A fitted model's guesses for known or invented materials (not simulated directly).

cubic Sr3GeO [Pm-3m], Sr vacancy (V_Sr) diffusion, ion charge: 2, path: the easiest; ML-r2SCAN on a learned potential's paths; diffusion energy barrier: 0.58 eV